Properties predicted by machine learning for materials that may not exist (not calculations).

At the ML-r2SCAN level, monoclinic Y4NPS2 (P2/m, #10) shows a small-sphere absorption in water over the 400–700 nm range of 16.8 μm²/μm³.

According to ML-r2SCAN, TiZn5Ga2Ir3 (I4/mmm) has a small-sphere absorption in water over the 400–700 nm range of 12.9 μm²/μm³.

According to ML-r2SCAN, PdGe2Al (Cmcm) has a small-sphere absorption in water over the 400–700 nm range of 10.3 μm²/μm³.

At the ML-r2SCAN level, Pd21B6Sb2 (Fm-3m) shows a small-sphere absorption in water over the 400–700 nm range of 18.2 μm²/μm³.

According to ML-r2SCAN, triclinic NbSnZr (P1, #1) has a small-sphere absorption in water over the 400–700 nm range of 12.8 μm²/μm³.

According to ML-r2SCAN, tetragonal ZrPt9Sn2 (P4/mmm, #123) has a small-sphere absorption in water over the 400–700 nm range of 8.49 μm²/μm³.

According to ML-r2SCAN, orthorhombic ZrPtGe2 (Pbam, #55) has a small-sphere absorption in water over the 400–700 nm range of 11.7 μm²/μm³.

At the ML-r2SCAN level, tetragonal Hf4PdIn5 (P4/mmm, #123) shows a small-sphere absorption in water over the 400–700 nm range of 13.3 μm²/μm³.